# Values estimated by a neural network for possibly hypothetical materials (not simulated directly)

With ML-HSE06 + SOC, we obtain for Ga0.8125In0.1875As/ZnTe0.125Se0.875, pseudomorphic on GaAs(001) (remark: this method failed a lab check) a valence band offset (In0.1875Ga0.8125As relative to ZnSe0.875Te0.125) of 0.7 eV.
Calculations on ThVO4F (C2/m, #12) with ML-r2SCAN+U and HSE06 yield a high-frequency dielectric constant of 3.4.